A (130)-oriented surface of Na3CoO4 (space group Pmn21) was studied in ML-DFT-r2SCAN, where its surface formation energy equals 0.43 J m⁻².
Within ML-DFT-r2SCAN, SbIrPdZn (space group I-4m2) is found to have a Drude plasma energy ħΩ_p of 4.74 eV.
the junction between Ga0.3125In0.6875As and In0.0625Al0.875Ga0.0625As (substrate: InP(001)) was studied in ML-HSE06 + spin-orbit coupling (remark: this method failed a lab check), where its barrier height for electrons going from In0.6875Ga0.3125As to In0.0625Al0.875Ga0.0625As equals 0.80 eV.
Within ML-DFT-r2SCAN, Sr8Nb8Te21Se3 (space group P4/mmm) is found to have a ΔHf of -1.11 eV atom⁻¹.
Within ML-DFT-r2SCAN, the (105) surface of Co7CdGa2 (space group I4/mmm) is found to have a surface formation energy of 1.55 J m⁻².
Within ML-HSE06 + spin-orbit coupling, the junction between Al0.875Ga0.125As0.875P0.125 and Al0.1875Ga0.8125As0.5625Sb0.4375 (substrate: In0.125Ga0.875P(110)) (remark: this method failed a lab check) is found to have a barrier height for holes going from Al0.875Ga0.125As0.875P0.125 to Al0.1875Ga0.8125As0.5625Sb0.4375 of -1.16 eV.
CsGe8H (space group P2/m) was studied in ML-DFT-r2SCAN, where its conduction-band effective mass equals 0.143 m_0.
Within ML-DFT-r2SCAN, LiGeS2 (space group P-1) is found to have a conduction-band effective mass of 0.58 m_0.